Estimated by a model fitted to DFT

P63/mmc Zn(0001) on a P-3m1 TiS2(0001) substrate / ML-predicted r2SCAN+rVV10 (remark: this method failed a lab check: work of separation) / work of separation W_sep 0.82 J/m2
P-3m1 CaCd2P2(0001) on a P-3m1 Ho2O2Se(0001) substrate / ML-predicted r2SCAN+rVV10 / work of separation W_sep 0.61 J/m2
P63mc AlN(11-20) on I41/a CaMoO4(001) / ML-predicted r2SCAN+rVV10 / work of separation W_sep 2.16 J/m2
Pm-3m ThRh3(100) on I4/mcm W2B(211) / ML-predicted r2SCAN+rVV10 / work of separation W_sep 5.37 J/m2